Estimated by a model fitted to DFT

[ML-estimated r²SCAN+rVV10] Au(110)/SrHfO3(001) stack (remark: this method failed a lab check: work of separation): ideal work of separation = 1.15 J/m²
[ML-estimated r²SCAN+rVV10] P4/nmm CaHBr(001) on R-3m NaLuS2(0001): ideal work of separation = 0.19 J/m²
[ML-estimated r²SCAN+rVV10] BeSe(100)/Li2Se(111) stack: ideal work of separation = 0.78 J/m²
[ML-estimated r²SCAN+rVV10] zircon-structured YVO4(100) covered by Al3Sc(111) (remark: this method failed a lab check: a work of adhesion's change between two substrates): ideal work of separation = 1.1 J/m²
[ML-estimated r²SCAN+rVV10] P-3m1 Pr2O2S(0001) on Pnma BaSi2O5(100): ideal work of separation = 0.39 J/m²
[ML-estimated r²SCAN+rVV10] RuTe2(111)/Bi2Te3(0001) stack: ideal work of separation = 0.41 J/m²
[ML-estimated r²SCAN+rVV10] Ir(110)/PrPt2(110) stack: ideal work of separation = 4.77 J/m²
[ML-estimated r²SCAN+rVV10] CuAl(11-2)/Y5Si3(10-10) stack: ideal work of separation = 2.93 J/m²
[ML-estimated r²SCAN+rVV10] PdSb2(111)/HfW2(111) stack: ideal work of separation = 4.23 J/m²
[ML-estimated r²SCAN+rVV10] calcite-structured MgCO3(10−14) covered by Cu(111) (remark: this method failed a lab check: a work of adhesion's change between two substrates): ideal work of separation = 0.53 J/m²
[ML-estimated r²SCAN+rVV10] LuMg(110)/LaMg2(100) stack: ideal work of separation = 1.87 J/m²
[ML-estimated r²SCAN+rVV10] Ir3Ge7(110)/tetragonal MoO2(100) stack: ideal work of separation = 1.02 J/m²
[ML-estimated r²SCAN+rVV10] LaPt2(100)/WP2(021) stack: ideal work of separation = 2.78 J/m²
[ML-estimated r²SCAN+rVV10] Cu2GeTe3(101)/Ir(111) stack: ideal work of separation = 2.45 J/m²
[ML-estimated r²SCAN+rVV10] Ti2AlN(0001)/CoGe(100) stack: ideal work of separation = 4.31 J/m²
[ML-estimated r²SCAN+rVV10] PtTe2(0001)/NaHoS2(0001) stack (remark: this method failed a lab check: work of separation): ideal work of separation = 0.32 J/m²
[ML-estimated r²SCAN+rVV10] AuZn(100)/B6As(01-12) stack (remark: this method failed a lab check: work of separation): ideal work of separation = 2.46 J/m²
[ML-estimated r²SCAN+rVV10] Ta5Si3(101)/BiTaO4(010) stack (remark: this method failed a lab check: work of separation): ideal work of separation = 2.65 J/m²
[ML-estimated r²SCAN+rVV10] Ti2Se(110)/Tm(0001) stack: ideal work of separation = 2.85 J/m²
[ML-estimated r²SCAN+rVV10] tungsten carbide-structured MoC(10−11) covered by W(110) (remark: this method has passed no lab check, and failed one on pairs that react): ideal work of separation = 4.77 J/m²
[ML-estimated r²SCAN+rVV10] R-3m SrCN2(11-20) on I-42d ZnGeAs2(101): ideal work of separation = 0.72 J/m²
[ML-estimated r²SCAN+rVV10] As(0001)/RbLaO2(0001) stack (remark: this method failed a lab check: work of separation): ideal work of separation = 0.28 J/m²
[ML-estimated r²SCAN+rVV10] LaSn3(110)/rhombohedral Al2O3(01-12) stack (remark: this method failed a lab check: work of separation): ideal work of separation = 0.79 J/m²
[ML-estimated r²SCAN+rVV10] K3Sb(0001)/MnPS3(001) stack: ideal work of separation = 0.47 J/m²
[ML-estimated r²SCAN+rVV10] Si3N4(0001) (β-silicon nitride type) covered by NiAl(110) (remark: this method failed its lab check): ideal work of separation = 2.11 J/m²
[ML-estimated r²SCAN+rVV10] Pm-3m ScAl3(100) on Fm-3m LaSe(100): ideal work of separation = 1.3 J/m²
[ML-estimated r²SCAN+rVV10] V(111)/LaGaO3(110) stack (remark: this method failed a lab check: work of separation): ideal work of separation = 2.51 J/m²
[ML-estimated r²SCAN+rVV10] Ti5Si3(10-11)/Rb2Se3(010) stack (remark: this method failed a lab check: work of separation): ideal work of separation = 2.39 J/m²
[ML-estimated r²SCAN+rVV10] P-3m1 Ta2C(10-10) on Im-3m Na(110): ideal work of separation = 1.88 J/m²
[ML-estimated r²SCAN+rVV10] TaNi2(112)/V3Sb(100) stack: ideal work of separation = 4.25 J/m²
[ML-estimated r²SCAN+rVV10] BiF3(101)/SrBr2(110) stack: ideal work of separation = 0.64 J/m²
[ML-estimated r²SCAN+rVV10] Au(110)/LaCuO3(10-14) stack: ideal work of separation = 1.42 J/m²